Estimates, from a fitted model

For each compound: ML-estimated enthalpy of formation ΔH_f [eV/atom]; ML-estimated thermal conductivity κ [W/m·K]; ML-estimated bulk modulus [GPa]
CdO₁₃Os₆ = -1.04, 7.8, 245
EuGe₂ = -0.62, 8.1, 54
Eu₂Pb₂S₇ = -1.15, 1.06, 52
BaF₅ = -2.08, 1.19, 26.6
Mo₆S₁₉Sn₃W₂ = -0.77, 5.3, 51
Ca2MgN2 = -0.94, 4.84, 86
ErO₃Y = -3.93, 4.20, 154
Bi₂OSe₂ (Cmc2₁, #36) = -0.64, 0.84, 59
IrNi₆Pb₂Ti₂ = -0.31, 3.31, 171
Mn6P0.1N5.3 = -0.42, 18.7, 161
YRu2 = -0.26, 13.8, 174
S₁₃W₂Y₆ = -1.86, 1.62, 80
Sr3Fe2I2O5 = -2.34, 3.30, 66
Na6DySb3 = -0.63, 1.23, 28.1
BaF₈Y₂ = -4.40, 2.35, 78
CuO₃ = -0.17, 8.4, 29.9
CoEu = -0.07, 5.5, 38.3
FePtRh₂ = -0.16, 54, 239
Ti2GaCo = -0.47, 20.5, 136
Ho₂O₁₂W₃ = -2.76, 2.28, 73
CeN₂Zn = -1.10, 7.7, 147
Ge₂Y = -0.66, 14.3, 76
Ga₁₀Zr₇ = -0.68, 14.3, 117
O₄STe (I4₁/amd, #141) = -1.22, 2.24, 38.6